Estimates, from a fitted model

ML-estimated elastic stiffness c_11 of Cd2 Si1 [Fm-3m] is 102 GPa at RT.
// YS0.994O0.006: ML-estimated elastic constant C11 is 250 GPa